Estimates from a network trained on simulations for real and hypothetical materials

- B<sub>2</sub>TeS<sub>2</sub> (I4<sub>1</sub>md), at a temperature of 300 K: ML-r2SCAN+rVV10 90% thermal conductivity accumulation frequency 172 cm⁻¹
- Pb<sub>2</sub>ZnCl<sub>6</sub> (P2<sub>1</sub>/c), at a temperature of 300 K: ML-r2SCAN+rVV10 90% thermal conductivity accumulation frequency 90 cm⁻¹